Machine-learning estimates for materials that may not exist (not calculations).

amorphous SiO₂/HfO₂ with a dipole layer of P oxide by ML-DFT (r2SCAN) (remark: a learned potential made the glass; this method failed a lab check; the HfO2 is largely crystalline) -> Vth shift -0.48 V
amorphous SiO2/HfO2 with an oxide layer of 75% Al and 25% Cs by ML-DFT (r2SCAN) (remark: a learned potential made the glass; this method failed a lab check; the HfO2 is largely crystalline) -> Vth shift -0.53 V